As<sub>2</sub>Te<sub>4</sub>O<sub>13</sub> (#14) was studied in ML-r2SCAN+rVV10, where its ΔE<sub>f</sub> equals -1.14 eV per atom. Ir3Cu2ZnAl4 (I4/mmm) was studied in ML-DFT-r2SCAN, where its ΔE<sub>f</sub> equals -0.64 eV per atom. Within ML-DFT-r2SCAN, Zr<sub>2</sub>Sc<sub>7</sub>GePd<sub>14</sub> (#166) is found to have a ΔE<sub>f</sub> of -0.82 eV per atom. Within ML-DFT-r2SCAN, Ba3SrAg6Pt2O11 (C2/c) is found to have a ΔE<sub>f</sub> of -1.34 eV per atom. Within ML-DFT-r2SCAN, C<sub>23</sub>H<sub>32</sub>O<sub>6</sub> (#1) is found to have a ΔE<sub>f</sub> of -0.25 eV per atom. Within ML-r2SCAN+rVV10, C<sub>4</sub>H<sub>12</sub>N<sub>4</sub>O<sub>6</sub> (#15) is found to have a ΔE<sub>f</sub> of -0.58 eV per atom. Ca<sub>2</sub>Pa<sub>4</sub>CrAg<sub>2</sub>O<sub>14</sub> (#160) was studied in ML-DFT-r2SCAN, where its ΔE<sub>f</sub> equals -3.11 eV per atom. Within ML-r2SCAN+U, CuMg<sub>7</sub>O<sub>8</sub> (#123) is found to have a ΔE<sub>f</sub> of -2.74 eV per atom.